Machine-learning estimates.

an ML model of a dielectric-dependent hybrid with spin–orbit coupling run on KTaO3/Na0.5Ag0.5TaO3 on LaAl0.75Lu0.25O3(001) (remark: this method failed a lab check) finished: band offset VBM(KTaO₃) − VBM(Na₀.₅Ag₀.₅TaO₃) = -0.84 eV
an ML model of a dielectric-dependent hybrid with spin–orbit coupling run on β-Ga₂O₃–β-Al₀.₇₅In₀.₅Ga₀.₇₅O₃ heterointerface, coherently strained to (001)-oriented β-Al₀.₇₅Ga₁.₂₅O₃ (remark: this method failed a lab check) finished: band offset VBM(β-Ga₂O₃) − VBM(β-Al₀.₇₅In₀.₅Ga₀.₇₅O₃) = -0.20 eV
an ML model of a dielectric-dependent hybrid with spin–orbit coupling run on β-Al1.25In0.25Ga0.5O3/β-Al1.25Ga0.75O3 on β-Al0.75Ga1.25O3(001) (remark: this method failed a lab check) finished: band offset VBM(β-Al₁.₂₅In₀.₂₅Ga₀.₅O₃) − VBM(β-Al₁.₂₅Ga₀.₇₅O₃) = 0.04 eV
an ML model of a dielectric-dependent hybrid with spin–orbit coupling run on BiScO3/PbSn0.5Ti0.5O3 on NdScO3(001) (remark: this method failed a lab check) finished: band offset VBM(BiScO₃) − VBM(PbSn₀.₅Ti₀.₅O₃) = -0.03 eV